1. amorphous Hf0.6Mg0.4O1.6 on monolayer WSe2: ML-r2SCAN with hybrid band edges (remark: a learned potential made the glass; this method failed a lab check) conduction-band offset ΔEc (insulator relative to the semiconductor) 2.1 eV
2. Cu3Au(111) on NaTaO3(010) (orthorhombic perovskite structure): ML-r2SCAN+rVV10 with HSE06 band edges electron barrier height 0.7 eV
3. InP with a Mg0.6Ge0.4O1.4 overlayer: ML-r2SCAN with hybrid band edges (remark: a learned potential made the glass; this method failed a lab check) conduction-band offset ΔEc (insulator relative to the semiconductor) 1.8 eV
4. glassy strontium tantalum boron oxide (Ta/(Sr+Ta+B) = 0.28, B/(Sr+Ta+B) = 0.16): ML-r2SCAN+rVV10 (remark: a learned potential made the glass) Young's modulus of elasticity 60 GPa
5. glassy indium magnesium silicon zinc oxide (Mg/(In+Mg+Si+Zn) = 0.23, Si/(In+Mg+Si+Zn) = 0.17, Zn/(In+Mg+Si+Zn) = 0.08): ML-r2SCAN+rVV10 (remark: a learned potential made the glass) energy of formation -2.2 eV atom⁻¹
6. AlLa3O6 (Pnnm): ML-r2SCAN electronic part of the relative permittivity (εel) 4.1
7. amorphous Al0.5Tb0.5O0.91N0.39 on GaN: ML-r2SCAN with hybrid band edges (remark: a learned potential made the glass; this method failed a lab check; 4f levels left out) conduction-band offset ΔEc (insulator relative to the semiconductor) 1.4 eV
8. Cr6 Mg4 O21 Sr2 (#15): ML-r2SCAN+U effective mass of electrons 19 m_e